| Formula | Space group | Case | Theory | Remark | Result |
|---|---|---|---|---|---|
| monoclinic PtSn3O5 | P2_1/c, no. 14 | - | ML-r2SCAN | - | resistivity at 300 K 30 μΩ cm |
| tetragonal MgBeTe2 | I-42d, no. 122 | tellurium vacancy defect | ML-DD-RSH-CAM | further charges may be stable | transition level above valence band (0/-1) 2.7 eV |
| triclinic SrTi2O5 | P-1, no. 2 | titanium interstitial | ML-r²SCAN with HSE06 band edges | further charges may be stable | transition level above valence band (0/-1) 4.2 eV |
| amorphous Fe43Mg32Ta25 oxide | - | - | ML-r²SCAN+rVV10 | a learned potential made the glass | density 5.8 g/cm³ |